1. monoclinic HfZrO4(001) [ferroelectric hafnia (100)]/cubic ScSe(100) interface: ML-r2SCAN+rVV10 (remark: this method failed a lab check) ideal work of separation (W_sep) 1.72 J/m^2
2. tetragonal CrO2(100)/orthorhombic PbO(100) interface: ML-r2SCAN+rVV10 (remark: this method failed a lab check) ideal work of separation (W_sep) 0.44 J/m^2
3. tetragonal CuInS2(110)/tetragonal Ba2OTe(001) interface: ML-r2SCAN+rVV10 (remark: this method failed a lab check) ideal work of separation (W_sep) 0.47 J/m^2
4. I4/mmm ZrH2(101) on Pnma BaCO3(101): ML-r2SCAN+rVV10 (remark: this method failed a lab check) ideal work of separation (W_sep) 0.52 J/m^2
5. cubic RbF(100)/monoclinic Ta2O5(110) interface: ML-r2SCAN+rVV10 (remark: this method failed a lab check) ideal work of separation (W_sep) 0.93 J/m^2
6. monoclinic Sr2B2O5(001)/tetragonal Si3Ge(112) [diamond structure (110)] interface: ML-r2SCAN+rVV10 (remark: this method failed a lab check) ideal work of separation (W_sep) 1.37 J/m^2
7. rhombohedral RbNdSe2(0001)/cubic Si(111) interface, fit 2: ML-r2SCAN+rVV10 (remark: this method failed a lab check) ideal work of separation (W_sep) 0.39 J/m^2
8. orthorhombic Ru5Si3(100)/tetragonal InGaSb2(100) [zincblende (110)] interface: ML-r2SCAN+rVV10 (remark: this method failed a lab check) ideal work of separation (W_sep) 2.63 J/m^2
9. P42/mnm RuO2(100) on Pnma GdAlO3(001): ML-r2SCAN+rVV10 (remark: this method failed a lab check) ideal work of separation (W_sep) 2.82 J/m^2
10. face-centered cubic Pd(100)/cubic SrTiO3(110) interface: ML-r2SCAN+rVV10 (remark: this method failed a lab check) ideal work of separation (W_sep) 1.34 J/m^2
11. cubic TaIr3(110)/hexagonal Tm(10-11) interface: ML-r2SCAN+rVV10 (remark: this method failed a lab check) ideal work of separation (W_sep) 5.09 J/m^2
12. cubic ZnTe(110)/orthorhombic V3B4(001) interface: ML-r2SCAN+rVV10 (remark: this method failed a lab check) ideal work of separation (W_sep) 2.15 J/m^2